Values estimated by a neural network for possibly hypothetical materials (not first-principles results).

compound, symmetry, functional, birefringence (λ = 589 nm)
TlPSe2S, Immm, ML-r2SCAN+rVV10 shifted to the HSE06 gap, 0.44
TbGaO3, "P-1, No. 2", ML-r2SCAN shifted to the HSE06 gap, 0.042
Mo3Se4S2, "P42/nmc, No. 137", ML-r2SCAN shifted to the HSE06 gap+SOC, 1.26
CH2BrF, "P21, No. 4", ML-r2SCAN+rVV10 shifted to the HSE06 gap, 0.133